Output of a DFT surrogate for known or invented materials.

Within ML-r²SCAN, In11Al15Sc4N16 (P1, #1) is found to have a total density of states (TDOS) at EF of 0.120 per eV per atom.
TlLiFPO3 (C2, #5) was studied in ML-r2SCAN+rVV10, where its elastic constant C66 equals 13.6 GPa.